Sn2PO4Cl [Ama2], P_i migration, ion charge: 2, path: the easiest
functional: ML-r²SCAN on a learned potential's paths
migration energy ΔEm: 1.14 eV

brucite-type ZnO2H2, H_i migration, ion charge: 2, path: the easiest
functional: ML-r²SCAN on a learned potential's paths
migration energy ΔEm: 0.33 eV